Values estimated by a neural network for known or invented materials (not first-principles results)

We ran ML-r2SCAN meta-GGA on amorphous Hf₀.₃₉Ta₀.₃₂Al₀.₂₉O₂.₀₁₅ (remark: a learned potential made the glass) and found that its static dielectric constant is 16.

When W2Be3Si (P2/m) is calculated with ML-r2SCAN meta-GGA, the bulk modulus is 228 GPa.

When Cu1 Pa2 S2 (R-3m) is calculated with ML-r2SCAN+rVV10, the predicted band gap is 0.0 eV.

When Fe9 Ga6 Li3 P2 (P1) is calculated with ML-r2SCAN, quasi-harmonic to first order, the mean linear thermal expansion at 300 K by r2SCAN is 15 10⁻⁶/K.

When amorphous Zn₀.₅₈Al₀.₄₂O₁.₂₁ is calculated with ML-r2SCAN meta-GGA (remark: a learned potential made the glass), the static dielectric constant is 10.

We ran ML-r2SCAN meta-GGA on CrSi on GaN(10-10) and found that its interface energy is 2.2 J/m².

We ran ML-HSE06 hybrid DFT on Zn3BeO4 (Pmn21) and found that its electronic permittivity is 3.5.

We ran ML-r2SCAN and r2SCAN+rVV10 on Ba1 Ca1 Mg1 Te3 (Cmcm) and found that its electronic permittivity is 5.9.